According to ML-r2SCAN+rVV10, a film of tetragonal Zr2Si(101) on cubic CoSi2(111) (remark: this method failed a lab check) has a work of separation W_sep of 3.3 J/m².
According to ML-r2SCAN with HSE06 band edges, a native gallium interstitial in Mg3(GaO3)2 in R-3c, #167 (remark: further charges may be stable) has an E(+1/0) - E_VBM of 5.0 eV.
At the ML-r²SCAN level, the (10-1) surface of Tl6Be8O11 in P-1, #2 (from the bulk band edges) shows an ionization potential (IP) of 4.6 eV.
At the ML-r2SCAN with HSE06 band edges level, the c-BN(110)/Er3Si5 interface (remark: this method failed a lab check; 4f levels left out) shows an electron injection barrier of 2.6 eV.
At the ML-r2SCAN+rVV10 level, Y12Sb3Te5Se2 in R-3m shows a predicted band gap of 0.0 eV.
At the ML-r2SCAN+rVV10 level, PdPt3S8 in R-3m, #166 shows a me* of 0.5 m_0.
According to ML-r2SCAN+rVV10, amorphous Sb53Ta41Al6 oxide (remark: a learned potential made the glass) has a density of 6.5 g/cc.
According to ML-r2SCAN+rVV10, Ni(001) deposited on N-terminated Ta2N(−12−11) (ε-Fe2N type) (remark: this method failed a lab check) has a work of separation W_sep of 4.0 J/m².
According to an ML model of the study of a defect (r2SCAN, against HSE06's band edges, with one trapped carrier's self-interaction removed), interstitial magnesium in TiSn3O8 in Immm, #71 (remark: further charges may be stable) has a mid-gap defect formation energy in the most favourable chemical-potential limit of 0.2 eV.
According to ML-r2SCAN+rVV10, CONb2S2 in P2_12_12_1, #19 has an elastic shear modulus of 53 GPa.
At the ML-r²SCAN level, amorphous B45H30N25 at 1.966 g/cm³ (remark: a learned potential made the glass) shows a dielectric constant κ (static) of 6.3.
At the ML-r2SCAN+rVV10 level, Ag2ZnPtSe4 in C2/m, #12 shows a predicted band gap of 0.0 eV.